Rough figures, taken from calculations and perturbed at random

monoclinic HfO2, Lu_Hf-Cu_i pair / approximate HSE06 / binding energy (positive if they attract) (Lu_Hf(-1) + Cu_i(+2) → Lu_Hf–Cu_i(+1)): 0.35 eV